Output of a DFT surrogate for known or invented materials (not first-principles results)

crystal & space group & theory & remark & result \\
\hline
I4/mmm TiH2(101) on P63/mmc MoSe2(0001), fit 2 & - & ML-r2SCAN+rVV10 with HSE06 band edges & this method failed a lab check & n-type Schottky barrier height 0.4 eV \\
Co4Zn & I4/m & ML-DFT (PBEsol) & - & electrical resistivity at 300 K 5 μΩ cm \\